Properties predicted by machine learning for known or invented materials.

With ML-r2SCAN+rVV10, we obtain for BaAlBiTe₂Se₂ (space group Cm, #8) a bulk modulus of 29 GPa.